Values estimated by a neural network for possibly hypothetical materials.

[ML-r2SCAN] CaAl2O4 in C2/c, No. 15: low-frequency dielectric constant = 8.9
[ML-HSE06] Cs2Hf3O6(O2) in C2/m, No. 12: low-frequency dielectric constant = 10.6
[ML-r²SCAN+U and HSE06] SrBiVO5 in Pbca, No. 61: low-frequency dielectric constant = 13.6
[ML-r2SCAN] Lu4Co3Ge4BO20 in Pbam: low-frequency dielectric constant = 11.7
[ML-r2SCAN] NaAgMoO4 in Pnma, No. 62: low-frequency dielectric constant = 8.7
[ML-r²SCAN+U, with HSE06's ε∞] Ca2FeAlS5 in Ima2, No. 46: low-frequency dielectric constant = 15.5
[ML-r²SCAN and r²SCAN+rVV10] Tl2SnGeSe4 in I-42m, No. 121: low-frequency dielectric constant = 31.2
[ML-HSE06] ZnHfNb2O8 in P2, No. 3: low-frequency dielectric constant = 28.3
[ML-r²SCAN+U and HSE06] Mg5V3O8 in Amm2, No. 38: low-frequency dielectric constant = 9.7
[ML-r²SCAN and r²SCAN+rVV10] Ga2SnSe2S in Pccm, No. 49: low-frequency dielectric constant = 13.5
[ML-r²SCAN and r²SCAN+rVV10] KAs in P212121, No. 19: low-frequency dielectric constant = 10.0
[ML-r²SCAN+rVV10] AgScSe2 in P3m1, No. 156: low-frequency dielectric constant = 18.9
[ML-r²SCAN and r²SCAN+rVV10] Na2Si4O9 in P2/m, No. 10: low-frequency dielectric constant = 5.77
[ML-r2SCAN] Mg3Sn2S7 in P42212, No. 94: low-frequency dielectric constant = 11.3
[ML-r²SCAN+D4] Y2ZrSe4O16 in P21, No. 4: low-frequency dielectric constant = 8.5
[ML-r²SCANh] NaYSi2O6 in P21/c, No. 14: low-frequency dielectric constant = 7.8